| crystal | space group | system | theory | remark | result |
|---|---|---|---|---|---|
| PtTe2/1L Bi2Te3 contact | - | - | ML-r²SCAN+rVV10 with HSE06 band edges | this method failed a lab check | electron barrier -0.56 eV |
| monoclinic Ge2Pb3C4O18 | P2_1/c, No. 14 | - | ML-DFT (r2SCAN) | without LO-TO splitting | highest zone-center phonon 1517 cm⁻¹ |
| monoclinic GaCoB (001) surface | C2/c, No. 15 | - | ML-DFT (r2SCAN) | - | work function 4.43 eV |
| I4/mcm Ta2Ni(101) on F-43m CdSe(110) | - | - | ML-r²SCAN+rVV10 with HSE06 band edges | this method failed a lab check | electron barrier -0.25 eV |
| rhombohedral Sn2Ti5C3 (0001) surface | R-3m, No. 166 | - | ML-DFT (r2SCAN) | - | adsorption energy of H by r2SCAN -1.53 eV |
| orthorhombic PbO | Pbcm, No. 57 | selenium replacing lead | an ML model of the study of a defect (r²SCAN+rVV10, against HSE06's band edges, with one trapped carrier's self-interaction removed) | further charges may be stable | defect's formation energy in mid-gap, under the growth that favours it 1.50 eV |
| In0.5625Al0.1875Ga0.25As/CdS interface, pseudomorphic on Si0.25Ge0.75(001) | - | - | ML-HSE06 + SOC | this method failed a lab check | electron barrier from the first layer into the second -0.35 eV |
| monoclinic Na2Zn3Se4O12 | C2/c, No. 15 | - | ML-r²SCAN0 | without LO-TO splitting | highest zone-center phonon 892 cm⁻¹ |
| monoclinic BaAs3 (110) surface | P2_1/c, No. 14 | from the bulk band edges | ML-r²SCAN+rVV10 | - | ionization energy 3.54 eV |
| LuRh2(110) (Fd-3m)/CoCr2O4(110) (Fd-3m) | - | - | ML-r²SCAN+rVV10 | this method failed a lab check | work of separation 3.10 J/m² |
| triclinic Ho2FeS2O14Te2 | P-1, No. 2 | - | ML-r²SCAN+U | 4f levels left out | estimated band gap 3.16 eV |
| Pt(001)/rhombohedral perovskite-structured LaAlO3(10−10) stack | - | - | ML-r²SCAN+rVV10 | this method failed a lab check | work of separation 1.30 J/m² |
| amorphous Y–Al–O–N (33.5 at.% Y, 7.3 at.% Al, 55 at.% O and 4.1 at.% N) | - | - | ML-DFT (r2SCAN) | a learned potential made the glass | static dielectric constant 17.6 |
| Al3Sc(111)/lithium metasilicate-structured Li2SiO3(100) stack | - | - | ML-r²SCAN+rVV10 with HSE06 band edges | - | electron barrier 2.68 eV |
| hexagonal WSe2 | P6_3/mmc, No. 194 | nitrogen replacing selenium, in the growth that favours it most | ML-r²SCAN+rVV10 with HSE06 band edges | further charges may be stable | formation energy with Fermi level in mid gap 0.95 eV |
| I-4 Ni3P(100) on F-43m BeS(100) | - | - | ML-r²SCAN+rVV10 | this method failed a lab check | work of separation 1.65 J/m² |